Estimated by a model fitted to DFT

estimated r2SCAN+rVV10 gives the tetragonal MnIr (101)/orthorhombic PtF4 (010) interface (remark: this method failed a lab check: work of separation) a work of separation of 3.8 J/m². estimated r2SCAN+rVV10 predicts that the cubic BaZrO3 (100)/orthorhombic KNbO3 (100) interface has a work of separation of 1 J/m². estimated r2SCAN+rVV10 predicts that Pm-3m YPt3(111) on I4/mmm In(101) has a work of separation of 2.5 J/m². estimated r2SCAN+rVV10 gives Pnma PtSi(011) on F-43m BAs(111)A (remark: this method failed a lab check: work of separation) a work of separation of 2.3 J/m².